Approximate values from a learned model.

Mn2RhB2 in P63/mmc, B migration by the vacancy mechanism, path: the easiest; ML-r²SCAN on a learned potential's paths; migration barrier 1.26 eV
ZnWO₄ in I4₁/a, Zn vacancy (V_Zn) diffusion, ion charge: 2, path: the easiest; ML-HSE06 on a learned potential's paths; migration barrier 1.21 eV
Zn in Fm-3m, Zn migration by the interstitial mechanism, path: the easiest; ML-r²SCAN on a learned potential's paths; migration barrier 0.01 eV
Hf₂CdN in Cmcm, N diffusing interstitially, path: the easiest; ML-r²SCAN on a learned potential's paths; migration barrier 1.35 eV
ZnTe in P63mc, Zn migration by the vacancy mechanism, charge: 2, path: the easiest; ML-r²SCAN on a learned potential's paths; migration barrier 1.20 eV
Y2S3 in Cmc21, Y migration by the interstitial mechanism, charge: 1, path: the easiest; ML-r²SCAN+rVV10 on a learned potential's paths; migration barrier 1.99 eV
Rh2Ga3Si in Fmmm, Ga migration by the interstitial mechanism, path: the easiest; ML-r²SCAN on a learned potential's paths; migration barrier 0.41 eV
AgVP₂Se₆ in P1, Ag diffusing interstitially, ion charge: 1, path: the easiest; ML-r²SCAN+rVV10 on a learned potential's paths; migration barrier 0.41 eV
ZnLa₂B₁₀O₁₉ in C2, Zn vacancy (V_Zn) diffusion, ion charge: 2, path: the easiest; ML-r²SCAN on a learned potential's paths; migration barrier 2.24 eV
YHg₃ in P6₃/mmc, Hg vacancy (V_Hg) diffusion, path: the easiest; ML-r²SCAN on a learned potential's paths; migration barrier 0.37 eV
KVSi₂O₆ in C2/c, K diffusing interstitially, ion charge: 1, path: the easiest; ML-r²SCAN+U on a learned potential's paths; migration barrier 0.74 eV
SrAs₂ in C2/c, Sr vacancy (V_Sr) diffusion, path: the easiest; ML-HSE06 on a learned potential's paths; migration barrier 0.90 eV
Cs₂PaOCl₅ in I4mm, Cs diffusing interstitially, ion charge: 2, path: the easiest; ML-r²SCAN on a learned potential's paths; migration barrier 0.23 eV
Cs2US4 in I4/mmm, S migration by the interstitial mechanism, path: the easiest; ML-HSE06 on a learned potential's paths; migration barrier 0.68 eV
Lu4Am3Te5Br3 in R3m, Br migration by the vacancy mechanism, path: the easiest; ML-r²SCAN on a learned potential's paths; migration barrier 1.47 eV
La2Au3AlGe4 in I4/mmm, La migration by the vacancy mechanism, path: the easiest; ML-r²SCAN on a learned potential's paths; migration barrier 2.96 eV
SrCu₂Te₂ in I4₁/amd, Cu diffusing interstitially, ion charge: 1, path: the easiest; ML-r²SCAN on a learned potential's paths; migration barrier 0.14 eV
Li2NaCoCl6 in Immm, Na migration by the interstitial mechanism, charge: 1, path: the easiest; ML-r²SCAN+U+rVV10 on a learned potential's paths; migration barrier 0.36 eV
Ca₄Al₆O₁₃ in I4̄3m, Ca vacancy (V_Ca) diffusion, ion charge: 2, path: the easiest; ML-r²SCAN on a learned potential's paths; migration barrier 1.83 eV
ZnBe3Se4 in R3m, Se migration by the interstitial mechanism, path: the easiest; ML-HSE06 on a learned potential's paths; migration barrier 0.22 eV
Cu₂CdGeS₄ in P2₁, Cu diffusing interstitially, ion charge: 1, path: the easiest; ML-HSE06 on a learned potential's paths; migration barrier 0.21 eV
La2Mn2O7 in Fd-3m, O migration by the interstitial mechanism, path: the easiest; ML-HSE06 on a learned potential's paths; migration barrier 1.20 eV
SnO in P4/nmm, Sn vacancy (V_Sn) diffusion, ion charge: 2, path: the easiest; ML-HSE06 on a learned potential's paths; migration barrier 1.10 eV
BaLiHgAsP₂ in P6̄m2, Ba vacancy (V_Ba) diffusion, ion charge: 3, path: the easiest; ML-HSE06 on a learned potential's paths; migration barrier 1.51 eV
La₅Nb₂O₁₂ in C2/m, La diffusing interstitially, ion charge: 3, path: the easiest; ML-r²SCAN on a learned potential's paths; migration barrier 2.02 eV
YGa in I4₁/amd, Ga vacancy (V_Ga) diffusion, path: the easiest; ML-r²SCAN on a learned potential's paths; migration barrier 0.93 eV
Bi₄V₂O₁₁ in P2₁/c, vanadium vacancy (Vac_V) diffusion, ion charge: 2, path: the easiest; ML-HSE06 on a learned potential's paths; migration barrier 2.10 eV
BaSiO₃ in C2/c, Ba vacancy (V_Ba) diffusion, ion charge: 2, path: the easiest; ML-HSE06 on a learned potential's paths; migration barrier 1.25 eV
CaY₂Bi₂HfO₄ in Amm2, O vacancy (V_O) diffusion, ion charge: -2, path: the easiest; ML-r²SCAN+U on a learned potential's paths; migration barrier 1.08 eV
ordered CsIn₀.₂₅Ga₀.₇₅Se₂ in Cc, Ga vacancy (V_Ga) diffusion, ion charge: 2, path: the easiest; ML-r²SCAN on a learned potential's paths; migration barrier 0.94 eV
BaSrY₂S₅ in Pbam, Y vacancy (V_Y) diffusion, ion charge: 1, path: the easiest; ML-r²SCAN on a learned potential's paths; migration barrier 1.79 eV
V₂CrWC₂ in P4/m, vanadium vacancy (Vac_V) diffusion, path: the easiest; ML-r²SCAN on a learned potential's paths; migration barrier 3.04 eV